ML-r2SCAN predicts that Al$_{3}$Pt (P6$_{3}$/mmc) has a direction-averaged coefficient of linear thermal expansion (CLTE) at 300 K of 10.2 ppm/°C.
ML-r2SCAN, quasi-harmonic to first order predicts that Mn$_{4}$Fe$_{10}$Si$_{4}$Bi$_{5}$ (Cmmm) has a r2SCAN-calculated average linear thermal expansivity at T = 300 K of 15.1 ppm/°C.
ML-r2SCAN+rVV10 predicts that Bi$_{3}$Ba$_{6}$P (P2$_{1}$/c) has a direction-averaged coefficient of linear thermal expansion (CLTE) at 300 K of 13.0 ppm/°C.
ML-r2SCAN, quasi-harmonic to first order predicts that ZnCuSnGeO4 (P-1) has a r2SCAN-calculated average linear thermal expansivity at T = 300 K of 10.3 ppm/°C.